Formula	Space group	Functional	Absorption of a small sphere in water (400 to 700 nm) [μm²/μm³]
orthorhombic Rh$_2$Fe$_2$Zr$_2$Ce$_2$N	C222, no. 21	ML-r²SCAN	13.6
orthorhombic MnBa$_4$Si$_3$	Pmm2, no. 25	ML-r²SCAN	14.8
hexagonal Sr$_3$Mg$_6$La$_2$	P$\bar{6}$2m, no. 189	ML-r²SCAN	33.4
Ce3Pt8Au	R3m	ML-r²SCAN	12.0
orthorhombic CoHf$_3$Au$_2$	Pmc2$_1$, no. 26	ML-r²SCAN	14.0
hexagonal In$_3$Mg$_6$La$_2$	P$\bar{6}$2m, no. 189	ML-r²SCAN	17.5
hexagonal Zn$_6$Y$_2$Sb$_3$	P$\bar{6}$2m, no. 189	ML-r²SCAN	9.5
Ti3HfC	C2/m	ML-r²SCAN	15.4
tetragonal Pd$_3$InCu$_4$Sr$_2$	P$\bar{4}$m2, no. 115	ML-r²SCAN	26.5
CaRh3Sn3	P63/m	ML-r²SCAN+rVV10	18.9
monoclinic Zr$_2$ScAs$_3$	C2/m, no. 12	ML-r²SCAN	13.2
tetragonal AlMn$_3$Zr$_2$	P4/mmm, no. 123	ML-r²SCAN	16.3
hexagonal Ga$_2$Cu$_3$Ba	P6/mmm, no. 191	ML-r²SCAN	20.9
monoclinic In$_3$Au	P2$_1$/m, no. 11	ML-r²SCAN+rVV10	6.84
tetragonal RuEuPF	P4/nmm, no. 129	ML-r²SCAN	15.3
monoclinic Sn$_2$Tl$_2$Se$_3$	C2/m, no. 12	ML-r²SCAN+rVV10	7.67
trigonal Pt$_3$AgMg$_2$	P$\bar{3}$m1, no. 164	ML-r²SCAN	20.9
tetragonal Ga$_3$PdPt$_4$La$_2$	P$\bar{4}$m2, no. 115	ML-r²SCAN	18.5
hexagonal Nb$_5$Ge$_3$B	P6$_3$/mcm, no. 193	ML-r²SCAN	13.4
hexagonal Au$_7$Zr$_2$	P$\bar{6}$2m, no. 189	ML-r²SCAN	15.8
Sn3Te2S	P-3m1	ML-r²SCAN+rVV10	7.85
tetragonal Au$_5$Ga$_3$Sc$_2$La$_2$Sr	P4mm, no. 99	ML-r²SCAN	21.7
AuPdCu4Ga2	P4/mmm	ML-r²SCAN	24.9
hexagonal RuIn$_2$Mn	P6$_3$/mmc, no. 194	ML-r²SCAN	14.1
orthorhombic Y$_4$La$_2$Sr$_6$Na$_8$S$_3$	Cmmm, no. 65	ML-r²SCAN+rVV10	50.0
cubic Mo$_7$W$_{24}$Sb	Fm$\bar{3}$m, no. 225	ML-r²SCAN	8.80
orthorhombic CaGeZn$_2$Si	Imm2, no. 44	ML-r²SCAN	9.02
Lu4FeB13	P4/mnc	ML-r²SCAN	16.5
tetragonal RhCoScHf	I$\bar{4}$2m, no. 121	ML-r²SCAN	13.7
tetragonal Mn$_5$Rh$_4$Si$_4$	I4/m, no. 87	ML-r²SCAN	14.2
CaInPd₂Sr	F4̄3m, cubic	ML-r²SCAN	33.8
ScCuMg	P-62m	ML-r²SCAN	25.9